Fe6CoAl (P4/mmm) by ML-r2SCAN meta-GGA => plasma frequency ωp 5.36 eV
BaLaPd4Si2 (P-6m2, hexagonal) by ML-r2SCAN meta-GGA => plasma frequency ωp 5.00 eV
La3Ni2Ge3Mo (Imma, orthorhombic) by ML-r2SCAN meta-GGA => plasma frequency ωp 1.94 eV
Y6Zn5Cu3Pd8 (Cm, monoclinic) by ML-r2SCAN meta-GGA => plasma frequency ωp 3.51 eV
Sc4Sb3O4 (Amm2, orthorhombic) by ML-r2SCAN meta-GGA => plasma frequency ωp 4.78 eV
Sr7Ti3Si22 (P-6m2, hexagonal) by ML-r2SCAN meta-GGA => plasma frequency ωp 2.96 eV
Sc9Ge15Te6Ru5 (I-43m, cubic) by ML-r2SCAN meta-GGA => plasma frequency ωp 1.58 eV
Co2Ni3Ir (C2/m, monoclinic) by ML-r2SCAN meta-GGA => plasma frequency ωp 4.92 eV